ML-r²SCAN predicts that a-Co0.83Lu0.1Ta0.07 (remark: a learned potential made the glass) has a density of 10.31 g/cm³.

ML-r2SCAN+rVV10 predicts that non-crystalline Nb0.61Si0.22B0.17O2.22 (remark: a learned potential made the glass) has a density of 3.45 g/cm³.

ML-r2SCAN+rVV10 gives non-crystalline Se0.54As0.29Ga0.17 (remark: a learned potential made the glass) a density of 4.58 g/cm³.

ML-r2SCAN+rVV10 predicts that non-crystalline Hf0.56Zr0.17Y0.16Al0.11O1.86 (remark: a learned potential made the glass) has a density of 7.60 g/cm³.

ML-r2SCAN+rVV10 predicts that amorphous Sb33Ga22Te45 (remark: a learned potential made the glass) has a density of 5.68 g/cm³.

ML-r2SCAN+rVV10 predicts that a-In19.1Si15.7Ca2.6O62.6 (remark: a learned potential made the glass) has a density of 4.70 g/cm³.

ML-r2SCAN+rVV10 gives non-crystalline silicon phosphorus oxynitride (Si0.92P0.08O1.484N0.371) (remark: a learned potential made the glass) a density of 2.42 g/cm³.

ML-r2SCAN+rVV10 gives non-crystalline silicon titanium magnesium oxynitride (Si0.75Ti0.13Mg0.12O1.298N0.388) (remark: a learned potential made the glass) a density of 2.73 g/cm³.

ML-r2SCAN+rVV10 predicts that amorphous Al56Se30Ga14 oxide (remark: a learned potential made the glass) has a density of 3.87 g/cm³.

ML-r2SCAN+rVV10 gives non-crystalline Ta0.38Hf0.33Si0.29O2.19 (remark: a learned potential made the glass) a density of 6.46 g/cm³.

ML-r2SCAN+rVV10 gives non-crystalline In0.64Bi0.25Ti0.11O1.55 (remark: a learned potential made the glass) a density of 7.09 g/cm³.

ML-r2SCAN+rVV10 gives non-crystalline S0.44Ge0.24Se0.19Sb0.13 (remark: a learned potential made the glass) a density of 3.61 g/cm³.

ML-r2SCAN+rVV10 predicts that amorphous Si68B23P9 oxide (remark: a learned potential made the glass) has a density of 2.15 g/cm³.

ML-r2SCAN+rVV10 gives amorphous As35Hf7Ge14Te44 (remark: a learned potential made the glass) a density of 5.51 g/cm³.

ML-r²SCAN gives a-Ni0.67Zr0.33 (remark: a learned potential made the glass) a density of 8.12 g/cm³.

ML-r2SCAN+rVV10 gives non-crystalline Ge0.46Sb0.2S0.18Se0.16 (remark: a learned potential made the glass) a density of 4.82 g/cm³.